trigonal ordered YInGe$_{0.5}$Si$_{0.5}$ (P3m1) / ML-r²SCAN / bulk modulus: 69 GPa